Machine-learning estimates, not calculations

## monoclinic hafnium oxide in P2$_1$/c, no. 14, pair made of Ag at the Hf position and an O interstitial
ML-estimated HSE results
E$_b$ (E$_F$ at the CBM, energy cost of separating the pair): -0.64 eV

## 4H-SiC in P63mc, P on Si's site next to a vacancy of Si
ML-HSE results
E$_b$ (E$_F$ at the VBM, energy cost of separating the pair): 0.03 eV